# Learned estimates of DFT results for real and hypothetical materials (not simulated directly)

Sr$_3$Au electrode on silica; ML-r2SCAN (remark: a learned potential made the glass; this method failed a lab check); Φ$_m$,eff 2.89 eV
Cu$_3$Au electrode on silica; ML-r2SCAN (remark: a learned potential made the glass; this method failed a lab check); Φ$_m$,eff 4.29 eV
Ti3La on amorphous HfO2; ML-r2SCAN (remark: a learned potential made the glass; this method failed a lab check); Φ$_m$,eff 3.32 eV
InCr on amorphous Al2O3; ML-r2SCAN (remark: a learned potential made the glass; this method failed a lab check); Φ$_m$,eff 4.12 eV
Ca on amorphous SiO2; ML-r2SCAN (remark: a learned potential made the glass; this method failed a lab check); Φ$_m$,eff 2.97 eV
crystalline HfPt electrode on zirconia; ML-r2SCAN (remark: a learned potential made the glass; this method failed a lab check); Φ$_m$,eff 3.69 eV
MoRu electrode on zirconia, with 2 interfacial O atoms per nm²; ML-r2SCAN (remark: a learned potential made the glass; this method failed a lab check); Φ$_m$,eff 4.28 eV
largely disordered La$_3$Ru electrode on alumina; ML-r2SCAN (remark: a learned potential made the glass; this method failed a lab check); Φ$_m$,eff 3.23 eV
crystalline Ta on amorphous HfSiO4; ML-r2SCAN (remark: a learned potential made the glass; this method failed a lab check); Φ$_m$,eff 4.08 eV
Ti3Ta on amorphous Al2O3; ML-r2SCAN (remark: a learned potential made the glass; this method failed a lab check); Φ$_m$,eff 3.73 eV
crystalline Nb$_3$AlN$_4$ electrode on hafnium oxide; ML-r2SCAN (remark: a learned potential made the glass; this method failed a lab check); Φ$_m$,eff 4.03 eV
largely disordered NiPb electrode on alumina, with 4.5 interfacial O atoms per nm²; ML-r2SCAN (remark: a learned potential made the glass; this method failed a lab check); Φ$_m$,eff 4.74 eV
titanium monosilicide electrode on zirconia, with 2 interfacial O atoms per nm²; ML-r2SCAN (remark: a learned potential made the glass; this method failed a lab check); Φ$_m$,eff 3.87 eV
AgSn electrode on hafnium oxide, with 7 interfacial O atoms per nm²; ML-r2SCAN (remark: a learned potential made the glass; this method failed a lab check); Φ$_m$,eff 5.07 eV
crystalline Ir$_3$Ni electrode on hafnium silicate; ML-r2SCAN (remark: a learned potential made the glass; this method failed a lab check); Φ$_m$,eff 5.30 eV
IrPt electrode on hafnium silicate, with 7 interfacial O atoms per nm²; ML-r2SCAN (remark: a learned potential made the glass; this method failed a lab check); Φ$_m$,eff 6.48 eV
crystalline Nb$_3$W electrode on hafnium oxide; ML-r2SCAN (remark: a learned potential made the glass; this method failed a lab check); Φ$_m$,eff 3.80 eV
Rh$_3$Si electrode on hafnium oxide, with 2 interfacial O atoms per nm²; ML-r2SCAN (remark: a learned potential made the glass; this method failed a lab check); Φ$_m$,eff 4.92 eV
crystalline Os$_3$Ru electrode on zirconia; ML-r2SCAN (remark: a learned potential made the glass; this method failed a lab check); Φ$_m$,eff 4.58 eV
Sn3Ir on amorphous Al2O3; ML-r2SCAN (remark: a learned potential made the glass; this method failed a lab check); Φ$_m$,eff 4.24 eV
crystalline ZrZnN$_2$ electrode on alumina; ML-r2SCAN (remark: a learned potential made the glass; this method failed a lab check); Φ$_m$,eff 3.91 eV
CaCo electrode on silica; ML-r2SCAN (remark: a learned potential made the glass; this method failed a lab check); Φ$_m$,eff 2.95 eV
molybdenum monocarbide electrode on hafnium silicate; ML-r2SCAN (remark: a learned potential made the glass; this method failed a lab check); Φ$_m$,eff 4.30 eV
largely disordered Al$_3$Pt electrode on hafnium silicate, with 2 interfacial O atoms per nm²; ML-r2SCAN (remark: a learned potential made the glass; this method failed a lab check); Φ$_m$,eff 3.92 eV
NbAu electrode on silica; ML-r2SCAN (remark: a learned potential made the glass; this method failed a lab check); Φ$_m$,eff 4.36 eV
Zr$_3$In electrode on hafnium oxide; ML-r2SCAN (remark: a learned potential made the glass; this method failed a lab check); Φ$_m$,eff 3.52 eV
crystalline Ta$_3$Al electrode on alumina, with 7 interfacial O atoms per nm²; ML-r2SCAN (remark: a learned potential made the glass; this method failed a lab check); Φ$_m$,eff 3.91 eV
Pt$_3$Cr electrode on alumina; ML-r2SCAN (remark: a learned potential made the glass; this method failed a lab check); Φ$_m$,eff 5.07 eV
crystalline MoVN$_2$ electrode on zirconia, with 7 interfacial O atoms per nm²; ML-r2SCAN (remark: a learned potential made the glass; this method failed a lab check); Φ$_m$,eff 5.32 eV
SbPb electrode on alumina, with 7 interfacial O atoms per nm²; ML-r2SCAN (remark: a learned potential made the glass; this method failed a lab check); Φ$_m$,eff 5.09 eV
Fe$_3$Cd electrode on alumina; ML-r2SCAN (remark: a learned potential made the glass; this method failed a lab check); Φ$_m$,eff 4.02 eV
Co$_3$Pb electrode on hafnium silicate; ML-r2SCAN (remark: a learned potential made the glass; this method failed a lab check); Φ$_m$,eff 4.44 eV